Learned estimates of DFT results for possibly hypothetical materials (not first-principles results):

formula, space group, case, theory, remark, result
In, Fm-3m, "In_{i} diffusion, path: the easiest", ML-r²SCAN on a learned potential's paths, -, migration barrier 0.0 eV
MgAlBiTe, R3m, "pair of Al_Mg and Mg_Al antisite defects, charge: 0", ML-r²SCAN+rVV10, -, energy to exchange two nearby atoms 0.5 eV
Li3N, Pnma, -, "ML-r²SCAN, quasi-harmonic to first order", -, mean linear thermal expansion at 300 K by r2SCAN 28 10⁻⁶/K
CsZnBAs2O8, P-1, at a temperature of 300 K, ML-DFT (r2SCAN), -, isotopically pure lattice thermal conductivity 1.1 W/(m K)
orthorhombic Y3Ge4(001)/cubic Bi4Si3O12(100) interface, -, -, ML-r²SCAN+rVV10 with HSE06 band edges, this method failed a lab check, electron barrier 1.8 eV
CuO2 (100) surface, Pbca, from the bulk band edges, ML-hybrid DFT (HSE06), -, ionization energy 6.7 eV
C in W at 500 K, -, -, ML-DFT (r2SCAN), -, free energy of segregation to grain boundaries -2.9 eV
Sc5AlV4C5, P63/mmc, -, ML-DFT (r2SCAN), -, phonon-limited resistivity at 300 K 64 μΩ cm